Estimates, from a fitted model

compound | ML-estimated band-gap energy [electronvolts]
IOY is 4.64
Sr0.4Ba0.6HgSnS4 is 2.55
monoclinic Ba<sub>2</sub>Fe<sub>2</sub>MgO<sub>6</sub> (C2/m) is 2.29
HfS<sub>4</sub>Sn is 1.85
Ba<sub>2</sub>CaW<sub>0.9</sub>S<sub>0.1</sub>O<sub>6</sub> is 3.52
SeF<sub>3.8</sub>Cl<sub>0.2</sub> is 5.60
AgHgPSe<sub>4</sub> is 1.73
CsNaH<sub>1.2</sub>Rb<sub>0.8</sub>C<sub>2</sub>O<sub>4</sub> is 4.57
Na4Zn(SiSe3)2 is 2.86
Sn<sub>2</sub>SbS<sub>1.3</sub>Se<sub>0.7</sub>I<sub>3</sub> is 1.56
Sr<sub>0.98</sub>La<sub>0.02</sub>SnO<sub>3</sub> is 4.39
K<sub>0.36</sub>Cu<sub>0.64</sub>In<sub>5</sub>S<sub>8</sub> is 1.74
Fe<sub>2</sub>MoO<sub>6</sub>Pd is 1.23
Cs<sub>0.3</sub>Na<sub>1.7</sub>Ti<sub>4</sub>Cu<sub>3</sub>O<sub>12</sub> is 2.06
Sr<sub>2</sub>Fe<sub>0.06</sub>Mg<sub>0.94</sub>TeO<sub>6</sub> is 3.51
CaZrO<sub>0.38</sub>S<sub>2.62</sub> is 2.36
Ge<sub>0.76</sub>Ti<sub>0.24</sub>O<sub>2</sub> is 3.59
Bi<sub>12</sub>Pr<sub>0.1</sub>Ti<sub>0.9</sub>O<sub>20</sub> is 3.13
CsIn<sub>5</sub>Se<sub>8</sub> is 1.94
ErAgSe1.99S0.01 is 1.81
As<sub>2</sub>Te<sub>2.25</sub>Se<sub>0.75</sub> is 0.74
ClORh is 1.63
Mn<sub>2</sub>O<sub>7</sub>Rh<sub>2</sub> is 0.96
CoCl<sub>0.5</sub>F<sub>0.5</sub> is 2.32
AgNdS<sub>2</sub> is 2.15
GaCuSe<sub>0.57</sub>S<sub>1.43</sub> is 2.22
N<sub>4</sub>Ni<sub>3</sub>Sc<sub>2</sub> is 0.64
AgNa<sub>2</sub>P is 1.24
Ba0.2Sr0.8Ti0.43Zr0.57O3 is 3.45
Sn0.85Ge0.15B2O3F2 is 5.08
GeScTe3 is 0.71
CuIn<sub>0.27</sub>Ga<sub>0.73</sub>O<sub>2</sub> is 2.26